Rough figures, taken from calculations and perturbed at random

## wurtzite GaN (P63mc), vacancy on the Ga site paired with a F interstitial
approximate HSE06 results
remark: v_Ga–F_i(-4) may not be converged; v_Ga–F_i can rearrange into a lower defect
transition level above valence band (-2/-4): 3.28 eV

## alpha-Al2O3 (R-3c), C at a site normally held by Al with C substituting for Al as its nearest neighbour
approximate HSE06 results
remark: C_Al–C_Al(-6) may not be converged; the host may rearrange around C_Al(-3)
energy gain upon C_Al(-3) + C_Al(-3) → C_Al–C_Al(-6): 3.04 eV

## monoclinic HfO2, N interstitial directly beside the N interstitial
approximate HSE06 results
remark: the host may rearrange around N_i–N_i(-4); N_i–N_i(-4) may not be converged; N_i–N_i(-6) can rearrange into a lower defect; N_i–N_i(-6) is lower with its parts further apart; the host may rearrange around N_i–N_i(-6); N_i–N_i(-6) may not be converged
-4/-6 thermodynamic level (from VBM): 5.01 eV

## 4H-silicon carbide, complex of substitutional vanadium on the Si site and C on the Si site
approximate HSE06 results
binding energy Eb (C_Si[0] + vanadium_Si[0] -> (C_Si–vanadium_Si)[0], positive if bound): 0.21 eV

## wurtzite AlN, nearest-neighbor pair of Si at an Al site and O on the N site
approximate HSE06 results
binding energy (positive if they attract) (between neutral defects): 1.9 eV

## α-quartz SiO2, C on O's site next to Sn on Si's site
approximate HSE06 results
remark: C_O–Sn_Si(+2) may not be converged; the host may rearrange around C_O–Sn_Si(+2)
+2/0 ionization level above the VBM: 2.63 eV

## bixbyite Sc2O3, interstitial H next to interstitial H
approximate HSE06 results
0/-2 charge-state transition energy above the VBM: 4.23 eV

## m-ZrO2, nearest-neighbour pair of substitutional C on the O site and substitutional Mg on the Zr site
approximate HSE06 results
binding energy with pair and constituents neutral: 5.24 eV